Note: every value here is a machine-learned estimate of the named method's result; none was calculated or measured. Some random noise has been added.

Modelling Pd(111) bonded to orthorhombic perovskite-type SrSnO3(001) with 5.4 atoms/nm² of F in between (remark: this method failed a lab check: a work of adhesion's change between two substrates) with estimated r2SCAN+rVV10, one finds that the relaxed work of separation (cost per unit area of detaching the film, with the impurity on the more favourable face) is 2.2 J/m².
The value we adopt for the estimated HSE06 pair dissociation energy (energy needed to split the neutral pair into isolated neutral defects) of the Ge vacancy immediately neighbouring the Si-on-Ge substitution in GeO2 (P42/mnm) is about 0.19 eV.
For a defect pair in InP with an interstitial Mo atom next to Na occupying one In site, the estimated HSE06 association energy (energy released on pairing, with all species neutral) is 2.5 eV.
Next is Ni(111) deposited over F at a dose of 5.1e14 cm^-2 on ZrO2(111) (baddeleyite structure) (remark: this method failed a lab check: a work of adhesion's change between two substrates), where estimated r2SCAN+rVV10 puts the relaxed separation work (lower of the values for leaving the impurity on the film or on the substrate) at about 1.41 J/m².
We report the estimated r2SCAN dopant segregation energy (positive if the dopant prefers the semiconductor interior to every interface site) for one Co atom in an interstitial position in the interfacial region of Gd5Si3 (relaxed from COD 1533596)/Si(111) (remark: an idealized interface) as -1.9 eV.
The estimated r2SCAN functional places the work of separation after relaxation for Bi(0001) in contact with HfSi2(111) (C49 structure) across an interface containing 5.3 S atoms per square nanometre (remark: not checked against measurements) at 0.21 J/m2.
The estimated HSE06 number for the incremental interstitial binding energy of a single S2V defect in silicon after capturing the Mo_i defect (remark: all defects neutral) is 2.1 eV.
We consider Na on the Si sublattice directly beside C at a site normally held by Si in silicon, for which the estimated HSE06 neutral complex binding energy is about 1.5 eV.
Q: What is the estimated r2SCAN+rVV10 relaxed adhesion energy (work per area to split the interface, minimized over which surface keeps the impurity) for Sn(100) on ruthenium diboride-type OsB2(210) with N at a coverage of 0.17 ML where the two meet (remark: this method has passed no lab check, and failed one on pairs that react)? A: about 1.8 J/m².
For an interstitial Zr atom with B on the Ge sublattice as its nearest neighbour in germanium, the binding energy (cost of moving the two defects far apart, all species neutral) expected from estimated HSE06 is 1.4 eV.
The predicted work of separation for TiC(001) (rock salt structure) coated with CoAl(110), with C impurities at 1.2e15 cm⁻² at the boundary (remark: this method has passed no lab check, and failed one on pairs that react), using estimated r2SCAN+rVV10, is about 2.68 J/m².
When interstitial Cu at the interface between ScGe and Si(110) (remark: an idealized interface) is treated with estimated r2SCAN, the interfacial segregation energy is -1.3 eV.
According to estimated HSE06, the neutral-pair binding energy for an interstitial H atom in the first coordination shell of the W_Si substitutional defect in Si equals about 2.3 eV.
Next is a pair of adjacent defects in AlAs (F-43m) comprising a single Se atom replacing As and a single As vacancy (remark: all defects neutral), where estimated HSE06 puts the defect-defect binding energy at about 0.8 eV.
For the first-neighbour pair formed by one Fe atom in an interstitial position and a vacancy on the O sublattice in SnO (P4/nmm) (remark: all defects neutral), the pairwise binding energy expected from estimated HSE06 is 0.24 eV.
